Estimated by a model fitted to DFT

1. Pt (111) deposited on WS₂ (0001): surrogate r2SCAN+rVV10 (remark: this method failed a lab check: work of separation) W_sep 1 J m⁻²
2. Pm-3m FeRh(110) on R-3 Mo3Te4(01-12): surrogate r2SCAN+rVV10 W_sep 1.21 J m⁻²
3. LaSb (100) deposited on Sn (110): surrogate r2SCAN+rVV10 W_sep 0.95 J m⁻²
4. TaMoN (001) deposited on Ho (0001): surrogate r2SCAN+rVV10 W_sep 2.59 J m⁻²
5. TiSi (210) deposited on Ac (111): surrogate r2SCAN+rVV10 W_sep 2.1 J m⁻²
6. PdGa (100) deposited on SrIn₂P₂ (0001): surrogate r2SCAN+rVV10 (remark: this method failed a lab check: work of separation) W_sep 1.98 J m⁻²
7. P6/mmm YCo5(0001) on P42/mnm MoO2(101): surrogate r2SCAN+rVV10 W_sep 2.47 J m⁻²
8. Pa (110) deposited on hexagonal GaN (112̄0): surrogate r2SCAN+rVV10 (remark: this method failed a lab check: work of separation) W_sep 3.59 J m⁻²
9. Sr₂GeSe₄ (010) deposited on NbFeSb (110): surrogate r2SCAN+rVV10 W_sep 1.38 J m⁻²
10. CaWO₄ (001) deposited on PtO₂ (010): surrogate r2SCAN+rVV10 W_sep 0.52 J m⁻²
11. ScGe₂ (021) deposited on NbAs (103): surrogate r2SCAN+rVV10 W_sep 1.83 J m⁻²
12. Al3Sc(111) on B-ended TiB2(0001) (aluminium diboride structure): surrogate r2SCAN+rVV10 (remark: this method has passed no lab check, and failed one on pairs that react) W_sep 3.86 J m⁻²
13. I4/mmm Gd2BiO2(101) on P42/mnm MoO2(100): surrogate r2SCAN+rVV10 W_sep 1.51 J m⁻²
14. CuAl₂ (110) deposited on Pb₂ZrTiO₆ (110) [perovskite (100)]: surrogate r2SCAN+rVV10 (remark: this method failed a lab check: work of separation) W_sep 1.55 J m⁻²
15. Mg (0001)/RuB₂ (110) interface: surrogate r2SCAN+rVV10 (remark: this method has passed no lab check, and failed one on pairs that react) W_sep 2.57 J m⁻²
16. Y(0001) on Si-ended W5Si3(110) (W5Si3 structure): surrogate r2SCAN+rVV10 (remark: this method has passed no lab check, and failed one on pairs that react) W_sep 3.09 J m⁻²
17. NbB₂ (101̄1) deposited on YIr₂ (111): surrogate r2SCAN+rVV10 W_sep 3.33 J m⁻²
18. Pnma Ru4Si3(001) on P21212 Pd7Se4(110): surrogate r2SCAN+rVV10 W_sep 3.27 J m⁻²
19. NiSi (011) deposited on V (110): surrogate r2SCAN+rVV10 W_sep 4.3 J m⁻²
20. Pm-3m ErMg(110) on P2/c Lu2WO6(001): surrogate r2SCAN+rVV10 (remark: this method failed a lab check: work of separation) W_sep 2.91 J m⁻²
21. Fm-3m ZrN(100) on P63/mmc Ti2GaN(10-11): surrogate r2SCAN+rVV10 W_sep 1.84 J m⁻²
22. YP (100) deposited on FeAs₂ (101): surrogate r2SCAN+rVV10 (remark: this method failed a lab check: work of separation) W_sep 1.24 J m⁻²
23. CuMnAs (100) deposited on OsSb₂ (110): surrogate r2SCAN+rVV10 (remark: this method failed a lab check: work of separation) W_sep 1.38 J m⁻²
24. Sb (0001) deposited on Cu₂HgGeS₄ (110): surrogate r2SCAN+rVV10 (remark: this method failed a lab check: work of separation) W_sep 0.42 J m⁻²
25. NiSi₂ (111) deposited on CuScS₂ (112̄0): surrogate r2SCAN+rVV10 (remark: this method failed a lab check: work of separation) W_sep 1.07 J m⁻²
26. MoGe₂ (101) deposited on Ge₂As₂Te₅ (0001): surrogate r2SCAN+rVV10 (remark: this method failed a lab check: work of separation) W_sep 1.1 J m⁻²
27. Fm-3m Ag(111) on R-3m Sb(0001): surrogate r2SCAN+rVV10 W_sep 1 J m⁻²
28. Fm-3m LiH(100) on Fdd2 PtF4(010): surrogate r2SCAN+rVV10 W_sep 2.02 J m⁻²
29. CrO₂ (101) deposited on LuIr₂ (111): surrogate r2SCAN+rVV10 W_sep 3.51 J m⁻²
30. Ti₃Al (101̄0) deposited on CaMg₂Sb₂ (101̄1): surrogate r2SCAN+rVV10 (remark: this method failed a lab check: work of separation) W_sep 1.66 J m⁻²
31. Cmcm BaPd(010) on F-43m TmNiSb(110): surrogate r2SCAN+rVV10 (remark: this method failed a lab check: work of separation) W_sep 1.33 J m⁻²
32. TiAlN₂ (001) [rock salt (100)] deposited on TaS₂ (0001): surrogate r2SCAN+rVV10 W_sep 2.32 J m⁻²